Estimates for ideal, clean interfaces

compound; method; remark; work of separation [J/m²]
TiB(101)/RuGa₂(111) interface; ML-estimated r2SCAN+rVV10; this method failed a lab check: work of separation; 3.9
Zn(0001) on YF3(001) (β-YF3 structure); ML-estimated r2SCAN+rVV10; this method failed a lab check: a work of adhesion's change between two substrates; 0.42
Ti₆O(0001)/TiW(111) [bcc (111)] interface; ML-estimated r2SCAN+rVV10; -; 4.69
Ta(110)/OsSb₂(110) interface; ML-estimated r2SCAN+rVV10; this method failed a lab check: work of separation; 2.81